Calculated results with some random noise added

rhombohedral yttrium oxyfluoride [R-3m], Cr_i migration, charge state +3, unpaired electrons: 3; approximate r2SCAN (remark: r2SCAN's barrier changed by +0.56 eV from the smaller supercell to the larger, so it may not be converged in the cell's size; In r2SCAN the search met a form with two or more host atoms on other elements' sites, 2.6 eV under the path's top); migration barrier (within the (0 0 1) plane) 3.72 eV
magnesium oxide, boron at the magnesium position adjacent to boron at the magnesium position; approximate HSE06; binding energy (positive if they attract) (B_Mg(0) + B_Mg(0) → B_Mg–B_Mg(0)) 4.81 eV